{"compound": "amorphous Ge₂₁Sb₂₂Te₂₅Se₃₂", "method": "ML-r²SCAN+D3", "remark": "a learned potential made the glass", "predicted gap without tail states [eV]": 1.22}